Machine-learning estimates (not simulated directly).

According to ML-r²SCAN, the VRh/AlN (10-10) interface has an interface energy of 2.12 J/m². At the ML-r²SCAN+rVV10 with HSE06 band edges level, a film of NaF (100) (Fm-3m) on InP (100) (F-43m) shows a valence offset (film less substrate) of -4.83 eV. According to ML-BEEF-vdW, on RPBE's structures, Ga7 Ge2(100) (space group Amm2, no. 38) has an adsorption energy of O by BEEF-vdW of 0.05 eV. At the ML-r²SCAN+rVV10 level, Cl5 Cs3 I4 K6 Pd2 (space group Pc, no. 7) shows a hole mass of 5.2 m_e. At the ML-r²SCAN level, Al5 Ba2 Cu3 (space group Ibam, no. 72) shows a phonon-limited resistivity at 300 K of 44.0 μΩ cm. At the ML-r²SCAN with HSE06's shift level, amorphous Ta0.53Si0.43Ti0.04O2.265 (remark: a learned potential made the glass; this method failed a lab check) shows an estimated Tauc gap of 4.90 eV. According to ML-r²SCAN+rVV10 with HSE06 band edges, 1L h-BN contacted by Ti2CCl2 (remark: this method failed a lab check) has an electron barrier of 3.68 eV. According to ML-r²SCAN+rVV10 with HSE06 band edges, MgSiN2 (100) with a Hf (0001) overlayer has an electron barrier of 2.45 eV. According to ML-r²SCAN+rVV10 with HSE06 band edges, AlF3 (10−10) with a Ni (111) overlayer has an electron barrier of 2.62 eV. According to ML-r²SCAN, a neutral missing N atom in Hf4 N4 Ti7 (space group P3m1, no. 156) (N-rich) has a defect formation energy of 4.40 eV. At the ML-r²SCAN+rVV10 level, amorphous In81P19 oxide (remark: a learned potential made the glass) shows a formation energy of -1.99 eV/atom. At the ML-r²SCAN level, TaRu3Ga2 (space group P4/mmm) shows a shear modulus of 110 GPa.